Machine-learning estimates, not calculations

alpha-Al2O3 in R-3c, Nb on Al's site next to a vacancy of Al by ML-HSE (remark: shallow levels aren't counted) -> double acceptor level (2−/−) above Ev 5.08 eV
hexagonal La2O3 in P-3m1, Al–Be defect pair (Al(La)–Be(La)) by estimated HSE (remark: shallow levels aren't counted) -> double donor level (+/2+) above Ev 0.69 eV
cubic O3Y2 in Ia-3, Be–O defect pair (Be(i)–O(i)) by ML-estimated HSE (remark: shallow levels aren't counted) -> transition level (2−/0) above Ev 5.02 eV
monoclinic Ga2O3, P–Sc defect pair (P(O)–Sc(Ga)) by surrogate HSE (remark: shallow levels aren't counted) -> transition level (−/+) above Ev 2.69 eV